Calculated results with some random noise added

When the complex formed by Ta on the Hf site and Mg on the Hf site (Ta_Hf–Mg_Hf) in baddeleyite-type HfO2 is calculated with approximate hybrid DFT (HSE06), the binding energy (positive if they attract) (Mg_Hf(-2) + Ta_Hf(-1) → Mg_Hf–Ta_Hf(-3)) is -0.35 eV.

When a vacancy of La next to a vacancy of O in hexagonal La2O3 (P-3m1) is calculated with approximate hybrid DFT (HSE06), the transition level above valence band (-1/-2) is 4.28 eV.

When the complex formed by interstitial H and antisite Zn on the Ga sublattice (H_i–Zn_Ga) in InGaZnO4 (P2/m) (an ordered alloy) is calculated with approximate hybrid DFT (HSE06), the binding energy (positive if they attract) (Zn_Ga(0) + H_i(+1) → Zn_Ga–H_i(+1)) is 0.19 eV.

When the complex formed by interstitial H and Al on the Si site (H_i–Al_Si) in alpha-quartz SiO2 is calculated with approximate hybrid DFT (HSE06), the binding energy (positive if they attract) (Fermi level at mid-gap) is 1.59 eV.

We ran approximate hybrid DFT (HSE06) on the complex formed by C on the O site and Al on the Ga site (C_O–Al_Ga) in monoclinic Ga2O3 (remark: Al_Ga–C_O(+2) has rearranged away from the named sites; the host may rearrange around Al_Ga–C_O(+2)) and found that its transition level above valence band (+2/0) is 2.15 eV.

We ran approximate hybrid DFT (HSE06) on the complex formed by Si on the Al site and Sc on the Al site (Si_Al–Sc_Al) in AlN and found that its transition level below conduction band (+1/0) is 0.85 eV.

When the complex formed by Ta on the Hf site and Ga on the Hf site (Ta_Hf–Ga_Hf) in HfZrO4 (Pc) (an ordered alloy) is calculated with approximate hybrid DFT (HSE06), the transition level above valence band (+1/0) is 1.43 eV.

When the complex formed by N on the O site and F on the O site (N_O–F_O) in HfSiO4 (I41/amd) is calculated with approximate hybrid DFT (HSE06), the transition level above valence band (+2/+1) is 0.87 eV.

When B on Si's site next to interstitial C in 4H-SiC (P63mc) is calculated with approximate hybrid DFT (HSE06), the binding energy (positive if they attract) (B_Si(-1) + C_i(0) → B_Si–C_i(-1)) is 2.23 eV.

When the complex formed by a missing As atom and B on the Ga site (v_As–B_Ga) in GaAs is calculated with approximate hybrid DFT (HSE06) (remark: the host may rearrange around B_Ga–v_As(-1); B_Ga–v_As can rearrange into a lower defect), the transition level above valence band (+1/-1) is 0.44 eV.

We ran approximate DFT (r2SCAN) on migration of the Ge interstitial in GaN (2+ charge state) and found that its migration barrier (within the (0 0 1) plane) is 0.64 eV.

We ran approximate hybrid DFT (HSE06) on the complex formed by Ta on the Zr site and Ga on the Zr site (Ta_Zr–Ga_Zr) in baddeleyite (ZrO2) and found that its binding energy (positive if they attract) (Fermi level at mid-gap) is 0.29 eV.

We ran approximate hybrid DFT (HSE06) on the complex formed by Y on the Ge site and N on the O site (Y_Ge–N_O) in α-quartz GeO2 (P3121) (remark: N_O–Y_Ge can rearrange into a lower defect; the host may rearrange around N_O–Y_Ge(+1); the host may rearrange around N_O–Y_Ge(+2)) and found that its transition level below conduction band (+2/+1) is 3.68 eV.

We ran approximate DFT (r2SCAN) on v_Si-mediated S_Si diffusion in Si (1+ charge state, unpaired electrons: 1) (remark: The lowest form's or the saddle's largest moves, in the smaller cell and then in HSE06, add up to over 0.8 Å, so HSE06's value is less sure) and found that its migration barrier (in all three dimensions) is 2.18 eV.

When the complex formed by a substitutional P dopant and a substitutional Ge dopant (P_C–Ge_C) in C (Fd-3m) is calculated with approximate hybrid DFT (HSE06) (remark: at or just beyond a band edge in HSE06), the transition level above valence band (0/-1) is 5.3 eV.

We ran approximate DFT (r2SCAN) on v_Mg-mediated Sn_Mg diffusion in MgO (neutral charge state) and found that its migration barrier (in all three dimensions) is 2.69 eV.

When the complex formed by a missing N atom and Si on the B site (v_N–Si_B) in hexagonal BN is calculated with approximate hybrid DFT (HSE06), the transition level above valence band (-1/-2) is 5.12 eV.

When the complex formed by Zn on the Al site and Zn on the Al site (Zn_Al–Zn_Al) in sapphire (Al2O3) is calculated with approximate hybrid DFT (HSE06), the binding energy (positive if they attract) (between neutral defects) is 0.01 eV.

When migration of the Si interstitial in In2O3 (Ia-3) (bixbyite, 4+ charge state) is calculated with approximate DFT (r2SCAN), the migration barrier (in all three dimensions) is 2.09 eV.

When Zn migration by the interstitial mechanism in YF3 (Pnma) (orthorhombic, charge 0) is calculated with approximate DFT (r2SCAN), the migration barrier (along [0 1 0]) is 0.31 eV.